Surrogate-model predictions for possibly hypothetical materials (not calculations)

Q: What does ML-r2SCAN give for La3YGa2Sn6Ru8 in P21/m?
A: The estimated band gap is 0.0 eV.

Q: What does ML-HSE06 with spin–orbit coupling give for the InAsP (31.25% P)–InAlP (56.25% In) heterointerface, (001) orientation, at the in-plane lattice constant of InP (remark: this method failed a lab check)?
A: The electron barrier from the first layer into the second is 0.7 eV.

Task: estimate the ML-r2SCAN+rVV10 with HSE06 band edges result for the Cr (110)/PbSe (111) contact (remark: this method failed a lab check).
Answer: electron barrier -0.4 eV

Task: estimate the ML-r2SCAN result for Y2InSbO7 in Imma.
Answer: hole mass 1.3 m_e

Task: estimate the ML-r2SCAN result for a-Si0.91Ti0.09O1.687N0.209 (remark: a learned potential made the glass).
Answer: formation energy -2.7 eV/atom

Q: What does ML-r2SCAN give for K3SbF7 in I-4c2?
A: The estimated band gap is 0.5 eV.

Q: What does ML-r2SCAN give for Li2CuVS4 in P-42m?
A: The shear modulus is 10 GPa.

Q: What does ML-r2SCAN give for the (112) surface of Ba5SrLuZr2Sn4 in I4/mmm?
A: The work function is 2.5 eV.

Q: What does ML-r2SCAN+rVV10 give for Na4Bi3InS8 in R-3m (for T = 300 K)?
A: The isotopically pure lattice thermal conductivity is 1.5 W/(m K).

Task: estimate the ML-r2SCAN+rVV10 result for Ni(111) on WSi2(101) (molybdenum disilicide structure) (remark: this method failed a lab check).
Answer: work of separation 4.3 J/m²

Q: What does an ML model of a dielectric-dependent hybrid with spin–orbit coupling give for the PbZr0.5Sn0.5O3–Ca0.5Pb0.5Zr0.5Hf0.5O3 heterointerface, (001) orientation, at the in-plane lattice constant of SrSn0.75Ti0.25O3 (remark: this method failed a lab check)?
A: The hole barrier from the first layer into the second is -0.5 eV.

Task: estimate the ML-r2SCAN with HSE06 band edges result for the point defect Sb_Ge in CdGeP2 in I-42d (at the chemical potential limit most favorable to the defect) (remark: further charges may be stable).
Answer: formation energy with Fermi level in mid gap 1.1 eV

Q: What does ML-r2SCAN give for LaZr3Co6Si12 in I4/mmm?
A: The bulk modulus is 168 GPa.

Task: estimate the ML-r2SCAN with hybrid band edges result for the TbO0.91N0.39/1L MoTe2 heterojunction (remark: a learned potential made the glass; this method failed a lab check; 4f levels left out).
Answer: electron barrier 2.1 eV

Task: estimate the ML-r2SCAN+rVV10 result for a-Si0.84La0.09B0.07O1.104N0.544 (remark: a learned potential made the glass).
Answer: Young's modulus 106 GPa

Task: estimate the ML-r2SCAN result for the interface between MnSi and Ga2AsSb (001).
Answer: interface energy 2.1 J/m²

Task: estimate the ML-RPBE result for the (0001) facet of Co2AgO4 in R-3m.
Answer: adsorption energy of CO by RPBE -0.6 eV

Q: What does ML-r2SCAN give for the (102) surface of Ti33Nb3Al14Mo12Ir6 in P4/mmm?
A: The surface energy is 2.4 J/m².

Task: estimate the ML-r2SCAN result for the neutral point defect V_O in Ba2NdCuAl2O9 in P-3c1 (O-rich limit).
Answer: formation energy 0.6 eV

Task: estimate the ML-HSE06 result for CuP3O8 in C2/m (remark: without LO-TO splitting).
Answer: highest zone-center phonon frequency 1376 cm⁻¹

Q: What does an ML model of the study of a defect (r2SCAN+rVV10, against HSE06's band edges, with one trapped carrier's self-interaction removed) give for Tl on Ba's site in Ba2PtTiO6 in Fm-3m (remark: further charges may be stable)?
A: The defect's formation energy in mid-gap, under the growth that favours it is 1.8 eV.

Q: What does ML-r2SCAN+U give for Ni2TiO5 in P1?
A: The shear modulus is 79 GPa.

Task: estimate the ML-r2SCAN result for ZnInNS in R3m.
Answer: estimated band gap 0.7 eV

Task: estimate the ML-RPBE result for the (110) surface of V2FeGe in Fm-3m.
Answer: adsorption energy of C by RPBE 0.9 eV